Estimates, from a fitted model

Columns: ML-estimated average volume per atom [Å³]; ML-estimated Debye temperature [K]; ML-estimated volume modulus [GPa]; ML-estimated energy of formation [eV/atom]
Er3NiO, 19.32, 254, 95, -1.4
TbFe4Ca3O12, 11.04, 573, 170, -2.5
Rb3Co3P4H2O17, 12.82, 406, 60, -2.1
Ca3GaS4Cl, 23.0, 321, 47.2, -2.0
Zr3Ga, 20.8, 325, 100, -0.41
RbTa4Tl3V2O17, 15.74, 294, 72, -2.5
FeGe2La2Si9, 18.09, 432, 101, -0.35
MgTi4N5, 9.60, 893, 262, -1.7